Machine-learning estimates, not calculations

Crystal & Functional & Remark & Work of separation [J/m²] \\
\hline
P42/mnm TaO2(101) on P-3m1 Ti2O(10-10) & estimated r2SCAN+rVV10 & - & 3.89 \\
tetragonal KAlF$_4$(001) with a hexagonal ZnO(10-10) overlayer & estimated r2SCAN+rVV10 & - & 0.37 \\
Fd-3m Ag2MoO4(110) on Fm-3m CaF2(110) & estimated r2SCAN+rVV10 & - & 0.6 \\
cubic SrMg(100) with a hexagonal Mg(10-11) overlayer & estimated r2SCAN+rVV10 & - & 1.34 \\
monoclinic XeF$_3$(10-1) with a hexagonal CdSe(10-10) overlayer & estimated r2SCAN+rVV10 & - & 0.36 \\
I4/mcm Ni2B(101) on Fm-3m YPo(100) & estimated r2SCAN+rVV10 & - & 2.37 \\
trigonal CuScS$_2$(11-20) with a cubic FeSi(100) overlayer & estimated r2SCAN+rVV10 & - & 2.04 \\
Fm-3m PrH2(110) on P4/mmm CuAu(110) & estimated r2SCAN+rVV10 & - & 1.88 \\
P4/mmm CuAu(001) on Fm-3m Au(110) & estimated r2SCAN+rVV10 & - & 3.29 \\
monoclinic Sc$_2$Si$_2$O$_7$(110) with a hexagonal Ho(0001) overlayer & estimated r2SCAN+rVV10 & this method failed a lab check: work of separation & 1.51 \\
rhombohedral KLaO$_2$(10-14) with a trigonal Ag$_2$BaS$_2$(10-11) overlayer & estimated r2SCAN+rVV10 & - & 0.51 \\
Al(001) coating on HfN(110) (rock salt type) & estimated r2SCAN+rVV10 & this method has passed no lab check, and failed one on pairs that react & 3.03 \\
Pm-3m Ni3Si(110) on R-3m KHoS2(10-14) & estimated r2SCAN+rVV10 & this method failed a lab check: work of separation & 1.75 \\
tetragonal Zr$_3$GeO$_8$(101) with a tetragonal NbAs(001) overlayer & estimated r2SCAN+rVV10 & this method failed a lab check: work of separation & 2.26 \\
cubic ZnTe(111)B with a tetragonal In(101) overlayer & estimated r2SCAN+rVV10 & this method failed a lab check: work of separation & 0.7 \\
Cmcm Hf3AlN(021) on Fm-3m ThSe(100) & estimated r2SCAN+rVV10 & - & 1.83 \\